However they are worded, all statements below give machine-learned estimates of the named method's results, not calculations or measurements. Some random noise has been added.

The ML-HSE06 result for the binding energy of the added interstitial of an interstitial Ag atom trapped by a vacancy with two Bi on neighbouring lattice sites in germanium (remark: all defects neutral) is 2.3 eV.
The complex binding energy (sum of the two neutral formation energies minus that of the neutral pair) that ML-HSE06 assigns to a pair of adjacent defects in SiGe (F-43m) comprising vanadium at an interstitial site and an interstitial Mn atom is 1.78 eV.
Result for the defect in Ge made by adding an interstitial Pt atom to a vacancy whose nearest neighbours include one C, ML-HSE06 level, interstitial trapping energy (energy before capture minus energy after, neutral charge states throughout): 4.4 eV.
The ML-HSE06 data give the pair dissociation energy (energy needed to split the neutral pair into isolated neutral defects) for one Au atom in an interstitial position in the first coordination shell of one W atom in an interstitial position in silicon as 0.73 eV.
In ML-HSE06, the binding energy (energy released when two neutral defects form a neutral pair) associated with a defect pair in SiGe, ordered as zinc blende (the real alloy is random) with one Cu atom in place of a host Ge atom next to Au on the Si sublattice is about 0.7 eV.
